Machine-learning estimates for known or invented materials.

NaSr2ReO6 (Fm-3m) by ML-r2SCAN -> compression modulus 100 GPa
Be3CuGaO5 (P3m1) by ML-r2SCAN -> εs 8.6
AlIn5Se6 (P21/m) by ML-r2SCAN -> predicted Eg 0.86 eV
Ca2CrTaO6 (I4/m) by ML-r2SCAN+U and HSE06 -> ε_inf 4.37
GaGe4KSe10 (I-4), Se-site F (FSe) by ML-DD-RSH-CAM (remark: further charges may be stable) -> transition level ε(0/1-) measured from the VBM 2.01 eV
MnPd3Pt4 (C2/m) by ML-r2SCAN -> ωp 4.29 eV
OZn(210) slab (I-43m), from the bulk band edges by ML-r2SCAN+U -> ionization potential (IP) 5.94 eV
BaMnN10Ti8(0001) slab (P31m) by ML-r2SCAN+rVV10 -> specific surface energy 0.84 J m⁻²
amorphous As-S-Sb (27 at.% S and 12 at.% Sb, balance As) by ML-r2SCAN+D3 (remark: a learned potential made the glass) -> formation energy per atom 0.04 eV per atom
W3Zr5(11-20) slab (R3m) by an ML model of the study of adsorption in HSE06 (starting from r2SCAN's structures) -> energy of oxygen adsorption with the Heyd–Scuseria–Ernzerhof (HSE06) functional -3.22 eV
amorphous Ge40Ba6Se42Te12 by ML-r2SCAN with HSE06's shift (remark: a learned potential made the glass; this method failed a lab check) -> predicted Tauc gap 1.00 eV
BBrK4N2 (Pm) by ML-r2SCAN -> E_f -0.88 eV per atom
Ni3Sn4 deposited on CdZnTe2(110) by ML-r2SCAN -> γ_int 0.82 J m⁻²
Ge2MnTiY (I-4m2) by ML-r2SCAN -> compression modulus 95 GPa
Cs7RbS32Y8 (P-1), temperature: 300 by ML-r2SCAN+rVV10 -> mean κ_lat at room temperature with no phonon–isotope scattering (r2SCAN phonon BTE) 0.99 W m-1 K-1
H10N4O8RaS2 (P-1) by ML-r2SCAN+rVV10 -> compression modulus 35.0 GPa
Mo2W2Se3S3O2 (Pc), (10-1) surface by ML-r2SCAN+rVV10 -> specific surface energy 1.53 J m⁻²
Fe4PtTi5 (P4/mmm) by ML-r2SCAN -> ωp 3.97 eV
amorphous Nb-Si-Zr (13 at.% Si and 10 at.% Zr, balance Nb, 2.637 g/cc) by ML-r2SCAN+rVV10 (remark: a learned potential made the glass) -> formation energy per atom 0.09 eV per atom
amorphous (Hf0.7Si0.19Zr0.11)O2 by ML-r2SCAN (remark: a learned potential made the glass) -> static dielectric constant 15.8
zinc-blende BN(110)/KNdTe2(10-14) interface by ML-r2SCAN+rVV10 with HSE06 band edges (remark: 4f levels left out) -> barrier height for holes going from the film to the substrate -2.82 eV
S3Sb2 (Pnma), V_S migration, ion charge: -2, path: the easiest by ML-HSE06 on a learned potential's paths -> Em 0.62 eV
BaLa4Pt4(110) slab (I4/m) by ML-r2SCAN -> specific surface energy 0.64 J m⁻²
HgP2 (P43212), C on P's site by ML-r2SCAN with HSE06 band edges (remark: further charges may be stable) -> transition level ε(0/1-) measured from the VBM 0.33 eV